Estimates from a network trained on simulations (not calculations)

Formula & Space group & Functional & Unscreened plasma energy of free electrons [eV] \\
\hline
monoclinic Hf3Pt2Cu & Pm, No. 6 & ML-r2SCAN & 2.8 \\